Crystal; Symmetry; Method; Longitudinal acoustic velocity [km/s]
Sc2SiO5; I41/amd; ML-DFT-r2SCAN; 9.15
Nd₂Re₃Ge₆; C2/c, monoclinic; ML-DFT-r2SCAN; 4.73
Pt₂GaAl; P4/mmm, tetragonal; ML-DFT-r2SCAN; 4.42
Hf₆In₆CuAg₃Ru₂; P3m1, trigonal; ML-DFT-r2SCAN; 4.17
TbYNbB₂C₃; Amm2, orthorhombic; ML-DFT-r2SCAN; 7.17
Ca₄Ga₄Cu₄NiRh₃; R3m, rhombohedral; ML-DFT-r2SCAN; 4.56
Ba2PdPtAl2; P-6m2; ML-r2SCAN+rVV10; 3.19
CdSnSbAs; Cc, monoclinic; ML-r2SCAN+rVV10; 3.75
Sr₃ScNb₂O₉; P3̄m1, trigonal; ML-r2SCAN+U; 7.43
SiAs₃(BO₃)₄; R32, rhombohedral; ML-r2SCAN+U; 4.39
VPd₃Ni₄; C2/m, monoclinic; ML-DFT-r2SCAN; 5.47
Sn4H4CaO6; P212121; ML-r2SCAN+rVV10; 3.32
Sr4Pd2Ga5; P2/m; ML-DFT-r2SCAN; 3.64
PbSrMnF6; P-31c; ML-r2SCAN+U; 4.12
Zr₂VSi₂GePd₂; Imma, orthorhombic; ML-DFT-r2SCAN; 5.99
Sr₆Al₇CoO₁₈; P1̄, triclinic; ML-DFT-r2SCAN; 6.45
Gd₄Au₂O; I4/mmm, tetragonal; ML-DFT-r2SCAN; 3.40
Ti₃NbC₃; Fd3̄m, cubic; ML-DFT-r2SCAN; 8.79
K₆Cu₅O₆; Cmmm, orthorhombic; ML-r2SCAN+U; 4.04
Zr(Si2O5)(SiO4); Cc; ML-DFT-r2SCAN; 5.89
VPt₃Ga₄; Cc, monoclinic; ML-DFT-r2SCAN; 4.23
Ti₃Cr₂Pd; P4/mmm, tetragonal; ML-DFT-r2SCAN; 5.50
SrNi5Mg2; Immm; ML-DFT-r2SCAN; 5.07
Cr₄Fe₉Ni₃Sb₁₆; Pm, monoclinic; ML-DFT-r2SCAN; 4.13
V₂ZnAl; P4/mmm, tetragonal; ML-DFT-r2SCAN; 6.13
Sr2CaHf9Al4Co8; R3m; ML-DFT-r2SCAN; 4.00
Zr₃Ge₃Mo₂; P3̄, trigonal; ML-DFT-r2SCAN; 5.85
Ta6AgMo12O48; R-3m; ML-DFT-r2SCAN; 4.74
Mg₃ZrNb₄C₄N₄; R3m, rhombohedral; ML-DFT-r2SCAN; 8.75
ScSi₄Hf; P4/mmm, tetragonal; ML-DFT-r2SCAN; 6.44
DyAcZn; P6̄2m, hexagonal; ML-DFT-r2SCAN; 2.92
RbEuO₂; Pnma, orthorhombic; ML-DFT-r2SCAN; 4.30